Estimates, from a fitted model

For each compound: ML-estimated thermal conductivity k [W m⁻¹ K⁻¹]; ML-estimated atomic volume [Å³]; ML-estimated incompressibility [GPa]
CsRbS = 0.75 38.0 17.3
As2Mn2S7 = 2.7 21.6 29.5
Yb0.005Y0.995VO4 (I41/amd, tetragonal) = 10 13.31 132
Fe2Mg3O12Sn3 = 6.4 11.21 164
AlAs0.5Sb0.5 = 23 25.6 67
BiFO3PbSr = 1.1 18.06 40.1
OSbSm = 11 21.5 72
BiORbS = 0.8 25.3 31.1